Machine-learning estimates, not calculations

Q: What does ML-HSE06 give for substitutional La on the Cd sublattice diffusing with a Cd vacancy in charge state -1 in zinc-blende CdTe?
A: The energy barrier for diffusion (excluding formation) is 1.48 eV.